Machine-learning estimates, not calculations

Task: estimate the ML-predicted HSE06 result for a Ba_Hf substitution paired with Te in place of one O atom in monoclinic HfO2 (P21/c) (remark: shallow levels aren't counted).
Answer: ε(+2/0) above the valence band maximum 2.19 eV